Task: estimate the ML-r2SCAN+U+rVV10 result for CuCdS4O10 [P-1].
Answer: predicted electronic band gap 1.91 eV